β-Al0.75Ga1.25O3/β-Al0.75In0.25GaO3 on β-Al1.5In0.5O3(010)
functional: an ML model of a dielectric-dependent hybrid with spin–orbit coupling
remark: this method failed a lab check
conduction band offset E_c(β-Al₀.₇₅In₀.₂₅GaO₃) − E_c(β-Al₀.₇₅Ga₁.₂₅O₃): -0.27 eV

CrV₃LaO₈ (space group Pnma, #62), at T = 300 K
functional: ML-r2SCAN+U
lattice thermal conductivity κ_l in the absence of isotopic disorder: 5.5 W/m-K

Au₅AgPd₃ (space group P31m, #157), (213̄0) slab
functional: ML-r2SCAN
r2SCAN E_ad(OH): 0.67 eV

In0.125Al0.25Ga0.625As0.5625Sb0.4375/Si0.5Ge0.5 on Ge(110)
functional: ML-HSE06 with spin–orbit coupling
remark: this method failed a lab check
valence band offset E_v(In₀.₁₂₅Al₀.₂₅Ga₀.₆₂₅As₀.₅₆₂₅Sb₀.₄₃₇₅) − E_v(Si₀.₅Ge₀.₅): 0.31 eV

P6/mmm MgB₂ (101̄1)/Cmc2₁ BaZnF₄ (010) interface
functional: ML-r2SCAN+rVV10 with HSE06 band edges
remark: this method failed a lab check
n-SBH: 0.70 eV

Au₃BiO₆ (space group C2/m, #12)
functional: ML-HSE06
high-frequency relative permittivity: 6.71

ZrRuTe (space group P4/nmm)
functional: ML-r2SCAN
free-carrier plasma frequency: 2.72 eV

crystalline W on top of a-ZrO₂
functional: ML-r2SCAN
remark: a learned potential made the glass
work of adhesion W_ad for rigid separation: 3.06 J/m^2

a-Si₀.₄₈Hf₀.₃₅In₀.₁₇Ox
functional: ML-r2SCAN
remark: a learned potential made the glass
static relative permittivity: 9.5

Rh₃LiB₂ (space group P6/mmm, #191)
functional: ML-r2SCAN
compression modulus: 204 GPa

Mg2Cu4P3Pd3Rh3 (space group P4mm)
functional: ML-r2SCAN
rigidity modulus: 55 GPa

Gd₃CrAg₂S₈ (space group R3m, #160)
functional: ML-r2SCAN+rVV10
formation enthalpy: -1.39 eV atom⁻¹

Zr6Ni23 (space group Fm-3m), (110) surface
functional: ML-r2SCAN
surface formation energy: 2.40 J/m^2

Dy₇Ti₄Si₆ (space group Im3̄m, #229)
functional: ML-r2SCAN
formation enthalpy: -0.59 eV atom⁻¹

crystalline IrTc on top of a-HfO₂
functional: ML-r2SCAN
remark: a learned potential made the glass
work of adhesion W_ad for rigid separation: 2.07 J/m^2

AlPdLa (space group P6̄2m, #189)
functional: ML-r2SCAN
room-temperature resistivity: 62 uOhm cm

Mg₂Y/c-BN (110)
functional: ML-r2SCAN with HSE06 band edges
remark: this method failed a lab check
n-SBH: 2.76 eV

Sn₂KBr₅ (space group I4mm, #107), (112) slab, from the bulk band edges
functional: ML-r2SCAN+rVV10
ionization potential: 6.01 eV

Pm3̄m ThTe (110)/Pnnm InS (100) interface, fit 2
functional: ML-r2SCAN+rVV10 with HSE06 band edges
remark: this method failed a lab check
n-SBH: 0.06 eV

AuPd₅Y₂ (space group Pbam, #55)
functional: ML-r2SCAN
formation enthalpy: -0.92 eV atom⁻¹

BiSr₄As₂ (space group P4/mmm, #123)
functional: ML-r2SCAN+rVV10
free-carrier plasma frequency: 2.07 eV

lanthanum indate (space group P6₃cm, #185)
functional: ML-HSE06 with spin-orbit coupling where it matters, over all directions
conduction-band effective mass: 0.42 m0

GaLa₄Sb₅ (space group I4/mmm, #139)
functional: ML-r2SCAN+rVV10
free-carrier plasma frequency: 2.43 eV

K₃Ge(OH)S₃·H₂O (space group P1̄, #2), Sb_Ge center
functional: ML-r2SCAN with HSE06 band edges
remark: further charges may be stable
acceptor ionization energy (0/1−): 2.38 eV